Estimates, from a fitted model

ML-estimated volume per atom [Å³]:
SnCoGd (Pnma) is 21
LiYSe2 is 23
CrZrN is 12.4
Na3SnHg3 (C2/m) is 25
CoCuKAs2O8 is 13.4
RuLaGe is 22
IrH6V2SOF2 (P-1) is 10.4
Nb3Te12I is 31
VCa2IO4 is 17.0
Sn2Co2Sr3P5 is 22
WGa2H2SO9 (P21/m) is 11.8
LiTi2Sm5Se5O7 is 17.5
Li3Mg2O4 is 9.0
Ba2MnAs2O8 is 15.7
Re3Sm2Si5 is 16.9
TiCu2Ag is 14.1
AuLa3Br3 is 32
Mg3KP3O11 is 12.3
NaLuS2O8 (Pbcn) is 12.7
Ca2Sr2Sb2S (P63/mmc) is 31
NiBa10H2O4F12 is 19.0
SnH8C2Br2.3Cl0.7N (Pbca) is 14.8
PdSnNiCu is 14.1
Mn2Ba2Te2As2O (I4/mmm) is 25
SrMnTiO6 (P-31c) is 13.0
CsK2FeC6N6 (Fm-3m) is 19.4
Br2CO is 25
H6HgC3SIN2 is 14.4
In2SiSe is 28
SrMnSCl is 23
CdH4Pt2C6Br2 is 15.7
Cu2CsTeS6 is 24